Surrogate-model predictions for materials that may not exist (not simulated directly)

With ML-r²SCAN+rVV10, we obtain for amorphous Mo81Te12Ge7 oxide (remark: a learned potential made the glass) a Young's modulus of 42.8 GPa.
With ML-r²SCAN+rVV10, we obtain for zinc indium tin oxide glass (In/(Zn+In+Sn) = 0.4, Sn/(Zn+In+Sn) = 0.15) (remark: a learned potential made the glass) a Young's modulus of 106 GPa.
With ML-r²SCAN+rVV10, we obtain for glassy W0.73Sc0.2B0.07 (density 2.143 g/cm³) (remark: a learned potential made the glass) a Young's modulus of 166 GPa.
With ML-r²SCAN+rVV10, we obtain for Te0.61As0.17Se0.13In0.09 glass (remark: a learned potential made the glass) a Young's modulus of 20.4 GPa.